Estimates for ideal, clean interfaces

Compound; Method; Remark; Work of separation W_sep [J m⁻²]
tetragonal Ta2B(101)/cubic ZrRh3(100) stack; ML-r²SCAN+rVV10; -; 5.4
tetragonal TaNi2(001)/hexagonal Ti2GaC(0001) stack; ML-r²SCAN+rVV10; -; 4.9
cubic HfRu(110)/monoclinic ZrSe3(101) stack; ML-r²SCAN+rVV10; this method failed a lab check: work of separation; 2.5
hexagonal NbN(10-12)/orthorhombic Ir3Si4(100) stack; ML-r²SCAN+rVV10; -; 4.2
Pm-3m PaIr3(100) on Cmcm YGe(001); ML-r²SCAN+rVV10; -; 3.9
Rh(001)/orthorhombic perovskite-structured SrHfO3(001) stack; ML-r²SCAN+rVV10; this method failed a lab check: a work of adhesion's change between two substrates; 1.7
cubic NbFeSb(110)/tetragonal BaTiO3(100) stack; ML-r²SCAN+rVV10; -; 1.7
K(110)/monazite-structured LaPO4(010) stack; ML-r²SCAN+rVV10; this method failed a lab check: a work of adhesion's change between two substrates; 0.5
cubic CdSe(100)/cubic NaBr(100) stack; ML-r²SCAN+rVV10; -; 0.4
hexagonal Ru(0001)/orthorhombic BaI2(001) stack; ML-r²SCAN+rVV10; this method failed a lab check: work of separation; 0.8
cubic Al(100)/trigonal PtTe2(0001) stack; ML-r²SCAN+rVV10; -; 0.7
cubic YAg(111)/cubic TmTl(111) stack; ML-r²SCAN+rVV10; -; 2.7